monoclinic CsHgGaTe3 in C2/c, #15 was studied in ML-r2SCAN (remark: without LO-TO splitting), where its maximum zone-center phonon frequency (no LO-TO splitting) equals 221 cm^-1.